Surrogate-model predictions

Within ML-HSE06, a single Ga atom replacing Si as a nearest neighbour of I on the Si sublattice in 4H-SiC (P63mc) (remark: shallow levels aren't counted) is found to have a location of ε(0/-1) above the valence band edge of 2.81 eV.